Compound  Symmetry  System  Method  Remark  Result
CaBa3S4  P-43m  -  ML-r²SCANh  -  predicted band gap 3.65 eV
cubic ZnS(110)/CaIn2P2(0001) heterointerface, coincidence cell 2  -  -  ML-r²SCAN+rVV10 with HSE06 band edges  -  VBO (ZnS relative to CaIn2P2) -1.84 eV
AuTiTe3  P21/m  -  ML-r²SCAN+rVV10  -  plasma frequency 2.25 eV
a-Tb0.7Hf0.3ON0.43/GaN stack  -  -  ML-r²SCAN with hybrid band edges  a learned potential made the glass; this method failed a lab check; 4f levels left out  ΔE_c (Tb0.7Hf0.3O1N0.43 minus GaN) 1.07 eV
amorphous Si62H18C20 at 2.053 g/cm³  -  -  ML-r²SCAN+rVV10  a learned potential made the glass  elastic modulus 93 GPa
amorphous Mg72Pd28 at 2.124 g/cm³  -  -  ML-r²SCAN  a learned potential made the glass  ε(0) 14.3
(210) Ag2Ni3S surface  P4_132, No. 213  -  ML-r²SCAN  -  WF 4.53 eV
GaCd2LiS4  I-42m, No. 121  Ga on the Cd site, growth conditions most conducive to defect formation  ML-r²SCAN+rVV10 with HSE06 band edges  further charges may be stable  defect formation energy at mid-gap -0.35 eV
NiF2(110) grown on Bi2O2Te(112)  -  -  ML-r²SCAN+rVV10  this method failed a lab check  interface separation energy 0.67 J/m^2
junction between InAs0.5P0.3125Sb0.1875 and GaSb, pseudomorphic on InP(001)  -  -  ML-HSE06 with spin–orbit coupling  this method failed a lab check  VBO (InAs0.5P0.3125Sb0.1875 relative to GaSb) -0.55 eV
(010) NiTmGe2 surface  Cmcm, No. 63  -  ML-r²SCAN  -  WF 4.85 eV
CaMg2F6  P-31m, No. 162  -  ML-r²SCAN+U+rVV10  -  incompressibility 85 GPa
junction between Al0.125Ga0.875As0.375P0.625 and In0.0625Al0.9375As0.5P0.5, pseudomorphic on In0.25Ga0.75As(001)  -  -  ML-HSE06 with spin–orbit coupling  this method failed a lab check  VBO (Al0.125Ga0.875As0.375P0.625 relative to In0.0625Al0.9375As0.5P0.5) 0.46 eV
ErPt2 on AlN(0001)  -  -  ML-r²SCAN with HSE06 band edges  this method failed a lab check; 4f levels left out  E_c − E_F at the interface 3.06 eV
Ba2GaO3F  P4/nmm  -  ML-r²SCAN  -  formation energy from the elements -2.93 eV/atom
(51-1) Pt11Fe4Zn2Gd3 surface  C2/m, No. 12  -  ML-r²SCAN  -  WF 4.38 eV
Al3La amorphous alloy (2.235 g/cm3)  -  -  ML-r²SCAN+rVV10  a learned potential made the glass  ΔE_form -0.14 eV/atom
amorphous Zr47Ga21W16Sn16 oxide  -  -  ML-r²SCAN  a learned potential made the glass  ε(0) 16.9
BeAlCdAgS4  Amm2  -  ML-r²SCAN  -  optical permittivity ε_opt 5.26
Ga2Mg2PN5  P2_1, No. 4  -  ML-r²SCAN+rVV10  -  predicted band gap 3.34 eV
Pt4Cr6BeZr2N4  P1, No. 1  -  ML-r²SCAN  -  bulk resistivity at room temperature 89 micro-ohm cm
Li3NbO4(110) grown on CaCO3(21-34)  -  -  ML-r²SCAN+rVV10  this method failed a lab check  interface separation energy 0.85 J/m^2
Nb2MoZn  Fm-3m  (211) surface  an ML model of the study of adsorption in HSE06 (starting from r²SCAN's structures)  -  E_ads of H2O (HSE06) -0.86 eV
Y3Sr2Te6  C2/m, No. 12  -  ML-r²SCAN+rVV10  -  formation energy from the elements -1.80 eV/atom
As2P2S7  P2_1/c, No. 14  -  ML-r²SCAN+rVV10  -  effective mass of electrons 1.47 m_0
Au(111) on Sr2TiO4(001) (K2NiF4 structure)  -  -  ML-r²SCAN+rVV10 with HSE06 band edges  -  E_c − E_F at the interface 2.09 eV
In(OH)3  P212121  -  ML-r²SCAN  -  hole effective mass 7.0 m_0
TaZnAsIrN2  P4/nmm, No. 129  -  ML-r²SCAN  -  plasma frequency 4.36 eV
La6Sb2Te3S  C2/m, No. 12  -  ML-r²SCAN+rVV10  -  plasma frequency 2.82 eV
(0001) Mo2Nb4Na2O17 surface  P-3m1, No. 164  -  ML-r²SCAN  -  ionization energy 7.89 eV
MgSiAs2  I-42d  Ga on Mg's site, in the growth that favours it most  ML-r²SCAN with HSE06 band edges  further charges may be stable  defect formation energy at mid-gap 0.48 eV
BiHSe2O6  Cc, No. 9  C replacing O  ML-r²SCAN+rVV10 with HSE06 band edges  further charges may be stable  trap level E_t − E_v (0/1-) 2.43 eV